Learned estimates of DFT results for possibly hypothetical materials.

Ta4Mo3C8 (space group I4/mmm) / ML-r2SCAN / bulk modulus: 338 GPa
La4Sc2CuPd (space group Fmmm) / ML-r2SCAN+rVV10 / bulk modulus: 44.8 GPa
SrCa3Ti3TaF8 (space group C2/m) / ML-r2SCAN / bulk modulus: 68 GPa
InGeTe (space group R-3m) / ML-r2SCAN+D4 / bulk modulus: 27.5 GPa
K22Li6Pd5O5 (space group C2) / ML-r2SCAN+rVV10 / bulk modulus: 11.3 GPa
CsLa4AgS7 (space group R3) / ML-r2SCAN / bulk modulus: 52 GPa
Ho5Al2O2 (space group Cmce) / ML-r2SCAN+rVV10 / bulk modulus: 86 GPa
Ca2PdLa3P4 (space group P-4m2) / ML-r2SCAN / bulk modulus: 68 GPa
LaMg3 (space group P6_3/mmc) / ML-r2SCAN / bulk modulus: 36.5 GPa
MnPt5 (space group C2) / ML-r2SCAN / bulk modulus: 236 GPa
Sc9Ti16As30 (space group C2/m) / ML-r2SCAN / bulk modulus: 102 GPa
Pb7SnTe8 (space group P-1) / ML-r2SCAN+rVV10 / bulk modulus: 40.2 GPa